Calculated results with some random noise added

Q: What does approximate HSE06 give for Al on Hf's site next to Al on Zr's site in HfZrO4 in Pc (an ordered alloy)?
A: The reaction energy gain for Al_Hf(-1) + Al_Zr(-1) → Al_Hf–Al_Zr(-2) is 0.08 eV.

Q: What does approximate HSE06 give for diffusing P interstitials in charge state +3 in SiC (3C) (remark: In r2SCAN a form with the displaced host atom further from the guest, or the host further rearranged, lies up to 0.5 eV below the lowest compact form)?
A: The long-range migration barrier (in all three dimensions) is 2.01 eV.

Q: What does approximate HSE06 give for a complex of an In_Ga substitution and substitutional P on the N sublattice in wurtzite GaN?
A: The binding energy with the Fermi level at mid-gap is -0.78 eV.

Task: estimate the approximate HSE06 result for a single Ti atom replacing Hf in the first coordination shell of substitutional In on the Hf site in monoclinic HfO2 in P21/c.
Answer: fixed-charge binding energy for In_Hf(-1) + Ti_Hf(-1) → In_Hf–Ti_Hf(-2) -0.1 eV

Q: What does approximate HSE06 give for C on O's site next to Si on Zr's site in monoclinic ZrO2?
A: The pair binding energy at total charge +2 is 2.84 eV.

Task: estimate the approximate HSE06 result for Ge_Ga with a neighbouring V_Ga with charge -2 in Ga2O3 in C2/m (β-phase).
Answer: migration barrier (along [0 1 0]) 3.59 eV